The following values are all machine-learning estimates of the named functional's results, rather than calculations or measurements. Some random noise has been added.

The ML-r2SCAN+rVV10 result for the film-substrate work of separation (including relaxation, with the impurity remaining on the surface where it is more stable) of Y(0001) on rock salt-type MgO(001) with 0.88 ML of O where the two meet (remark: this method failed a lab check: a work of adhesion's change between two substrates) is 0.84 J/m2.
Property: relaxed work of separation (impurity left on the energetically preferred surface); system: Co2Si-type Ni2Si(100) coated with Mo(110), with 0.91 ML of O at the boundary (remark: not checked against measurements); ML-r2SCAN value: 0.86 J/m2.
For the Pd interstitial as a nearest neighbour of the S_O substitutional defect in HfZrO4 (remark: all defects neutral), the defect-pair binding energy at the ML-HSE06 level of theory is 0.5 eV.
For one W atom in an interstitial position at the interface of NbH2 on Si(110) (remark: an idealized interface), the ML-r2SCAN dopant segregation energy (best interface site relative to the semiconductor interior, negative if the interface is preferred) is -2.2 eV.
In this work, the interfacial segregation energy for the Au interstitial in the interfacial region of amorphous Ta0.7Ga0.3O2.2/Si(001) (remark: an idealized interface; a learned potential made the glass) at the ML-r2SCAN level is about -1.5 eV.
The ML-r2SCAN value of the bulk-to-interface segregation energy for the Mo interstitial at the boundary between Si(111) and a film of PtSn (relaxed from COD 1539840) (remark: an idealized interface) is -1.49 eV.
ML-HSE06 | the Al_i defect and a single Re atom replacing N in adjacent positions in the orthorhombic Si2N2O lattice | neutral binding energy (referenced to the two isolated neutral defects, positive if pairing is favoured) | 4.7 eV
We report the ML-HSE06 pairing energy (isolated neutral defects minus neutral pair, positive if bound) for monolayer MoS2 with Al occupying one Mo site sitting right next to a single Se atom replacing S as about 0.0 eV.
Note that the ML-r2SCAN segregation energy (best interface site versus semiconductor bulk, negative values favour pile-up) for a single Hf interstitial at the Er5Si3/Si(001) interface (remark: an idealized interface) is -3.10 eV.
In this work, the neutral-pair binding energy (positive when the pair is more stable than its separate neutral parts) for one Si atom in place of a host O atom next to H at a site normally held by O in cuprite Cu2O at the ML-HSE06 level is about 0.49 eV.
In the ML-HSE06 description of an interstitial Li atom attached to a vacant site bordered by two S in substitutional positions in Si (Fd-3m) (remark: all defects neutral), the incremental interstitial binding energy is 1.9 eV.
What does ML-r2SCAN+rVV10 give for the relaxed interfacial work of separation of In(101) on Al-ended 211 MAX-type Ti2AlN(0001) with N at 3/4 monolayer coverage trapped beneath the film (remark: this method has passed no lab check, and failed one on pairs that react)? 0.9 J/m².
